# Approximate values from a learned model (not first-principles results)

When Bi3Cr4Po (space group Cm) is calculated with ML-r²SCAN, the estimated energy gap is 0.00 eV. When the TaO1.52N0.65/gallium nitride heterojunction is calculated with ML-r2SCAN with hybrid band edges (remark: a learned potential made the glass; this method failed a lab check), the conduction band offset (barrier for electrons) is 0.60 eV. When Li on Sr's site in SrSnTeO6 (space group P312) is calculated with ML-r2SCAN with HSE06 band edges (remark: further charges may be stable), the charge-state transition level (0/-1) referenced to the VBM is 1.46 eV. When O5PPa (space group Pma2) is calculated with ML-r2SCAN+U, the estimated energy gap is 3.25 eV. We ran ML-PBEsol+U on C5H8N2O5 (space group P-1) and found that its ion-clamped dielectric constant is 2.76. When In0.5Ga0.5As0.9375Sb0.0625/In0.1875Ga0.8125As0.25P0.75 on In0.375Ga0.625As(001) is calculated with ML-HSE06 + spin-orbit coupling (remark: this method failed a lab check), the conduction band offset Ec(In0.1875Ga0.8125As0.25P0.75) − Ec(In0.5Ga0.5As0.9375Sb0.0625) is 0.51 eV. We ran ML-RPBE on a (001) slab of W2Si3 (tungsten silicide) (space group C2/m) and found that its E_ads(H) from RPBE is -0.39 eV. When I41/amd BaCu2O2(100) grown on P213 RuGe(100) is calculated with ML-r2SCAN+rVV10 with HSE06 band edges, the valence band offset Ev(BaCu2O2) − Ev(RuGe) is -1.18 eV.